Crystal & Method & Remark & Work of separation [J/m²] \\
\hline
Nb (110) on ZrSi$_{2}$ (111) & ML-r2SCAN+rVV10 & this method failed a lab check & 3.8 \\
CuAu (101) on Mo$_{2}$N (100) & ML-r2SCAN+rVV10 & this method failed a lab check & 2.8 \\
Pb (001) on YF$_{3}$ (010) & ML-r2SCAN+rVV10 & this method failed a lab check & 0.2 \\
In(101) on Mg-ended KMgF3(001) (cubic perovskite structure) & ML-r2SCAN+rVV10 & this method failed a lab check & 0.3 \\
Pd (111) on TaN-terminated Ta$_{2}$N (10−11) & ML-r2SCAN+rVV10 & this method failed a lab check & 3.5 \\
Ga (010) on OsB$_{2}$ (110) & ML-r2SCAN+rVV10 & this method failed a lab check & 2.6 \\
Sb (0001) on W$_{2}$B (101) & ML-r2SCAN+rVV10 & this method failed a lab check & 2.2 \\
Na (110) on HfN (110) & ML-r2SCAN+rVV10 & this method failed a lab check & 1.6 \\
Rh (111) on V-terminated VB$_{2}$ (0001) & ML-r2SCAN+rVV10 & this method failed a lab check & 6.2 \\
Ga (010) on V$_{2}$C (111) & ML-r2SCAN+rVV10 & this method failed a lab check & 2.8 \\
RuAl(110) on Ca-ended CaSnO3(010) (orthorhombic perovskite structure) & ML-r2SCAN+rVV10 & this method failed a lab check & 1.1 \\
Ca (001) on TaN-terminated Ta$_{2}$N (−12−11) & ML-r2SCAN+rVV10 & this method failed a lab check & 1.9 \\
Ir (001) on W$_{2}$C (101) & ML-r2SCAN+rVV10 & this method failed a lab check & 5.2 \\
Ca (001) on Al-terminated LiAlO$_{2}$ (101) & ML-r2SCAN+rVV10 & this method failed a lab check & 1.8 \\
Ir (111) on VC (001) & ML-r2SCAN+rVV10 & this method failed a lab check & 3.3 \\
Fe (110) on α-silicon nitride-structured Si$_{3}$N$_{4}$ (0001) & ML-r2SCAN+rVV10 & this method failed a lab check & 2.9 \\
Rh (111) on NaTaO$_{3}$ (120) & ML-r2SCAN+rVV10 & this method failed a lab check & 1.0 \\
Ta(110) on TaSi2(10−11) (C40 structure) & ML-r2SCAN+rVV10 & this method failed a lab check & 4.3 \\
NiAl (110) on quartz-structured GeO$_{2}$ (0001) & ML-r2SCAN+rVV10 & this method failed a lab check & 0.4 \\
TiAl (101) on α-cristobalite-structured SiO$_{2}$ (001) & ML-r2SCAN+rVV10 & this method failed a lab check & 2.3 \\
V (110) on Re-terminated ReB$_{2}$ (0001) & ML-r2SCAN+rVV10 & this method failed a lab check & 5.9 \\
Sb (0001) on LiYF$_{4}$ (101) & ML-r2SCAN+rVV10 & this method failed a lab check & 0.2 \\
TiN (001) on SrO (001) & ML-r2SCAN+rVV10 & this method failed a lab check & 0.7 \\
Rh (111) on LaScO$_{3}$ (100) & ML-r2SCAN+rVV10 & this method failed a lab check & 1.6 \\
W (110) on polar orthorhombic hafnia-structured ZrO$_{2}$ (110) & ML-r2SCAN+rVV10 & this method failed a lab check & 2.1 \\
Fe(110) on MoB2(01−12) (rhombohedral MoB2 structure) & ML-r2SCAN+rVV10 & this method failed a lab check & 4.1 \\
W (110) on LaAlO$_{3}$ (11−20) & ML-r2SCAN+rVV10 & this method failed a lab check & 1.9 \\
Ir(111) on Sn-ended Ti2SnC(0001) (211 MAX structure) & ML-r2SCAN+rVV10 & this method failed a lab check & 3.4 \\
Cr(110) on Y2Si2O7(111) (thortveitite structure) & ML-r2SCAN+rVV10 & this method failed a lab check & 1.6 \\
Mg (0001) on SnO$_{2}$ (110) & ML-r2SCAN+rVV10 & this method failed a lab check & 2.5 \\
Pt$_{3}$Sn (111) on Ta$_{2}$C (01−11) & ML-r2SCAN+rVV10 & this method failed a lab check & 3.8 \\
TiAl (101) on Mo-terminated MoC (0001) & ML-r2SCAN+rVV10 & this method failed a lab check & 4.4 \\